Values estimated by a neural network for materials that may not exist (not first-principles results)

[ML-DFT-r2SCAN] BiCuNiSbSc2(103) slab (space group No. 81): surface energy = 1.30 J/m2
[ML-DFT-r2SCAN] Au3LaZn5(32-50) slab (space group No. 176): surface energy = 1.02 J/m2
[ML-DFT-r2SCAN] AlPt3Sc(131) slab (space group No. 65): surface energy = 1.66 J/m2
[ML-DFT-PBEsol] GeTiV11Zn3(42-1) slab (space group No. 8): surface energy = 2.43 J/m2